compound & symmetry & theory & predicted direct gap Eg^dir [eV] \\
\hline
Ca2PF & I-42d & ML-HSE06+D3 & 2.51 \\
TaCN3 & R-3c & ML-r2SCAN & 1.71 \\
Rb6Li14Ca7Si7Ge2O35 & Pca21 & ML-HSE06 & 5.86 \\
triclinic InCSbS5 & P-1 & ML-HSE06 & 2.41 \\
tetragonal BeSnAs2 & P-4m2 & ML-r2SCAN & 0.88 \\
orthorhombic cadmium monouranate (CdUO4) & Pmn2_1 & ML-HSEsol & 3.80 \\
cubic germanium carbide (GeC) & F-43m & ML-HSEsol & 3.94 \\
monoclinic trizinc tellurate (Zn3TeO6) & Pm & ML-r2SCAN & 1.85 \\
orthorhombic K5Mg3Zr4F27 & Iba2 & ML-r2SCAN & 6.79 \\
ZnSiAsP & I212121 & ML-GW (G₀W₀@r2SCAN) & 2.00 \\
monoclinic Ba12Lu5As9O42 & C2/m & ML-r2SCANh & 5.11 \\
trigonal BaMgAl4Se8 & P-31m & ML-HSE06 & 2.84 \\
orthorhombic Sr2AuF6 & Cmce & ML-r2SCAN & 1.60 \\
Ba16Te7SeO40 & P-1 & ML-HSE06 & 4.08 \\
tetragonal Ga5Sb4P & I-4 & ML-r2SCAN+rVV10 & 0.73 \\
trigonal Na2Nb2ICl7O2 & P3m1 & ML-HSE06 & 1.87 \\